# Neural-network predictions for materials that may not exist (not first-principles results)

GaAs0.0625P0.9375/Al0.3125Ga0.6875As0.625Sb0.375 on GaP(110) / ML-HSE06 with spin–orbit coupling (remark: this method failed a lab check) / conduction band discontinuity ΔE$_c$ (positive if higher in Al$_{0.3125}$Ga$_{0.6875}$As$_{0.625}$Sb$_{0.375}$) -0.47 eV
InAs/In$_{0.6875}$Ga$_{0.3125}$As$_{0.375}$P$_{0.625}$ heterojunction on InP(001) / ML-HSE06 with spin–orbit coupling (remark: this method failed a lab check) / conduction band discontinuity ΔE$_c$ (positive if higher in In$_{0.6875}$Ga$_{0.3125}$As$_{0.375}$P$_{0.625}$) 0.37 eV
In$_{0.75}$Al$_{0.25}$As$_{0.125}$Sb$_{0.875}$/AlGaSb (37.5% Al) heterojunction on ZnTe(001) / ML-HSE06 with spin–orbit coupling (remark: this method failed a lab check) / conduction band discontinuity ΔE$_c$ (positive if higher in Al$_{0.375}$Ga$_{0.625}$Sb) 0.38 eV
AlAsP (75% P)/AlGaP (87.5% Al) heterojunction on GaP(001) / ML-HSE06 with spin–orbit coupling (remark: this method failed a lab check) / conduction band discontinuity ΔE$_c$ (positive if higher in Al$_{0.875}$Ga$_{0.125}$P) 0.07 eV
AlGaSb (87.5% Al)/In$_{0.5625}$Ga$_{0.4375}$As$_{0.25}$Sb$_{0.75}$ heterojunction on AlAs(110) / ML-HSE06 with spin–orbit coupling (remark: this method failed a lab check) / conduction band discontinuity ΔE$_c$ (positive if higher in In$_{0.5625}$Ga$_{0.4375}$As$_{0.25}$Sb$_{0.75}$) -0.12 eV
InGaAs (37.5% In)/AlSb heterojunction on GaAs(110) / ML-HSE06 with spin–orbit coupling (remark: this method failed a lab check) / conduction band discontinuity ΔE$_c$ (positive if higher in AlSb) 0.10 eV
SiGe (28.125% Ge)/Si$_{0.5625}$Ge$_{0.375}$Sn$_{0.0625}$ heterojunction on Si$_{0.625}$Ge$_{0.375}$(001) / ML-HSE06 with spin–orbit coupling (remark: this method failed a lab check) / conduction band discontinuity ΔE$_c$ (positive if higher in Si$_{0.5625}$Ge$_{0.375}$Sn$_{0.0625}$) 0.12 eV
CdZnO (12.5% Cd)/MgZnO (18.75% Mg) heterojunction on In$_{0.3125}$Ga$_{0.6875}$N(0001) / ML-HSE06 with spin–orbit coupling (remark: this method failed a lab check) / conduction band discontinuity ΔE$_c$ (positive if higher in Mg$_{0.1875}$Zn$_{0.8125}$O) 0.53 eV
In0.5625Al0.4375P/AlAs0.8125P0.1875 on GaAs(001) / ML-HSE06 with spin–orbit coupling (remark: this method failed a lab check) / conduction band discontinuity ΔE$_c$ (positive if higher in AlAs$_{0.8125}$P$_{0.1875}$) -0.16 eV
AlAs/SiGe (81.25% Ge) heterojunction on GaSb(001) / ML-HSE06 with spin–orbit coupling (remark: this method failed a lab check) / conduction band discontinuity ΔE$_c$ (positive if higher in Si$_{0.1875}$Ge$_{0.8125}$) -0.44 eV
SiGe (25% Ge)/SiGe (3.125% Ge) heterojunction on Ge(001) / ML-HSE06 with spin–orbit coupling (remark: this method failed a lab check) / conduction band discontinuity ΔE$_c$ (positive if higher in Si$_{0.96875}$Ge$_{0.03125}$) -0.17 eV
Ge/AlAs0.875P0.125 on GaAs(001) / ML-HSE06 with spin–orbit coupling (remark: this method failed a lab check) / conduction band discontinuity ΔE$_c$ (positive if higher in AlAs$_{0.875}$P$_{0.125}$) -0.08 eV
AlAs0.625Sb0.375/In0.875Ga0.125As0.875Sb0.125 on Al0.8125Ga0.1875Sb(001) / ML-HSE06 with spin–orbit coupling (remark: this method failed a lab check) / conduction band discontinuity ΔE$_c$ (positive if higher in In$_{0.875}$Ga$_{0.125}$As$_{0.875}$Sb$_{0.125}$) -0.95 eV
In$_{0.375}$Ga$_{0.625}$As$_{0.3125}$P$_{0.6875}$/GaAsP (62.5% P) heterojunction on GaAs$_{0.375}$P$_{0.625}$(001) / ML-HSE06 with spin–orbit coupling (remark: this method failed a lab check) / conduction band discontinuity ΔE$_c$ (positive if higher in GaAs$_{0.375}$P$_{0.625}$) 0.21 eV
GaAs0.9375Sb0.0625/Si on GaAs(110) / ML-HSE06 with spin–orbit coupling (remark: this method failed a lab check) / conduction band discontinuity ΔE$_c$ (positive if higher in Si) -0.36 eV
GaAsSb (56.25% Sb)/Hg$_{0.3125}$Zn$_{0.6875}$S$_{0.5}$Se$_{0.5}$ heterojunction on InAs(001) / ML-HSE06 with spin–orbit coupling (remark: this method failed a lab check) / conduction band discontinuity ΔE$_c$ (positive if higher in Hg$_{0.3125}$Zn$_{0.6875}$S$_{0.5}$Se$_{0.5}$) -0.27 eV